Surrogate-model predictions

At the ML-r2SCAN level, Ge_int with charge -2 in SiO2 [P3221] (α-quartz) shows an energy barrier for diffusion (excluding formation) of 0.95 eV.

At the surrogate r2SCAN level, Sr_Ga with a neighbouring V_Ga, q = -4 in GaP [F-43m] (zinc-blende) shows a long-range migration barrier of 2.37 eV.

At the surrogate r2SCAN level, the interstitial S atom in charge state 0 in SnO2 (rutile) shows a hopping barrier for long-range diffusion of 0.73 eV.

According to surrogate r2SCAN, migration of interstitial oxygen in GaAs [F-43m] (zinc-blende, charge -2) has a migration energy of 1.76 eV.

At the ML-predicted r2SCAN level, Ir-site Pd with an adjacent Ir vacancy in Ir (fcc) shows a migration enthalpy of 2.39 eV.

According to ML-r2SCAN, Hf(i)^+2 in TiO2 [I41/amd] (anatase) has an activation energy for migration of 1.52 eV.

According to ML-r2SCAN, Cr in interstitial configuration, q = +3 in rutile GeO2 has a diffusion barrier of 1.73 eV.

At the ML-predicted r2SCAN level, Co_int(+1) in polar orthorhombic HfO2 shows a migration enthalpy of 1.99 eV.

At the surrogate r2SCAN level, the -1 state of I on C moving with a neighbouring V_C in 4H-SiC shows a hopping barrier for long-range diffusion of 4.38 eV.

At the ML-predicted r2SCAN level, I on Te moving with a neighbouring V_Te in charge state +3 in CdTe [F-43m] (zinc-blende) shows a hopping barrier for long-range diffusion of 1.24 eV.

At the surrogate HSE06 level, Fe in interstitial configuration with charge 0 in tetragonal ZrO2 shows a hopping barrier for long-range diffusion of 1.55 eV.

According to ML-r2SCAN, Cr on interstitial sites in the 0 charge state in BeO (wurtzite) has an activation energy for migration of 1.09 eV.